Values estimated by a neural network for known or invented materials (not simulated directly):

compound	space group	method	interband ε2 (5 eV)
ThPdIn	P-62m	ML-r2SCAN	9.3
orthorhombic LaRh2Bi2	Cmmm, No. 65	ML-r2SCAN	9.1
monoclinic Cu13Ge2	C2/m, No. 12	ML-r2SCAN	6.90
AuSc	R-3m	ML-r2SCAN	7.76
tetragonal NaCaSc2Ru	P4/mmm, No. 123	ML-r2SCAN	3.51
monoclinic La2Pt4ZnGe3	P21/c, No. 14	ML-r2SCAN	8.14
monoclinic Ni4Pt2Sn7	C2/m, No. 12	ML-r2SCAN	8.8
MgSc2CuGe2Ru3	C2/m	ML-r2SCAN	9.4
orthorhombic PtCuAs	Cmce, No. 64	ML-r2SCAN	8.31
Sr3Bi2Ir4O15	I4	ML-r2SCAN	4.65
trigonal SrLa3Al2Ru8Pt	P3m1, No. 156	ML-r2SCAN	7.68
LaHfSn6	P4/mmm	ML-r2SCAN	7.25
tetragonal MgPt5Sb	P4/mmm, No. 123	ML-r2SCAN	5.80
rhombohedral Hf4Si3N	R-3m, No. 166	ML-r2SCAN	9.3
orthorhombic Cu2PdZn5	Fmmm, No. 69	ML-r2SCAN	5.83
hexagonal Ti3CoMg3Sn2	P-62m, No. 189	ML-r2SCAN	8.02
trigonal YZnS	P3m1, No. 156	ML-r2SCAN	5.62
Ca2IrHfAl4	Amm2	ML-r2SCAN	6.83
orthorhombic HfZrPtAl	Amm2, No. 38	ML-r2SCAN	10.0
CaY2Te3	Immm	ML-r2SCAN+rVV10	9.0
Ca2RhN3Sn4	P-4m2	ML-r2SCAN	8.17
tetragonal BaMg9Ge2	I41/amd, No. 141	ML-r2SCAN	2.39
tetragonal Mg4Zr9Mn6Ga5Sn3	P4/mmm, No. 123	ML-r2SCAN	9.1
trigonal Nd3ZnIn3N4	P3, No. 143	ML-r2SCAN+rVV10	7.14
Ba2Zn2GeSi	P-6m2	ML-r2SCAN	6.84
CoSnGePt6	Pnn2	ML-r2SCAN	8.13
orthorhombic Hf2NiPt5	Pbam, No. 55	ML-r2SCAN	10.7
tetragonal NiRh4Ir5	P4/mmm, No. 123	ML-r2SCAN	4.77
tetragonal Hf5GaGe2	I4/mcm, No. 140	ML-r2SCAN	10.2
tetragonal Fe5Co2Ni	I4/mmm, No. 139	ML-r2SCAN	5.32
monoclinic CaYHfIn9	C2/m, No. 12	ML-r2SCAN	5.47
tetragonal Dy4Ga2O	I4/mmm, No. 139	ML-r2SCAN	6.53